Output of a DFT surrogate for known or invented materials:

With ML-r2SCAN with HSE06 band edges, we obtain for Al on Mg's site in MgZn7O8 (space group Cm) (remark: further charges may be stable) a (+/0) donor level above the valence band of 2.80 eV.

Calculations on a substitutional As impurity at the Si site (AsSi) in Rb4Ga2SiGePtS10 (space group R3, #146) with ML-HSE06 (remark: further charges may be stable) yield a (+/0) donor level above the valence band of 1.52 eV.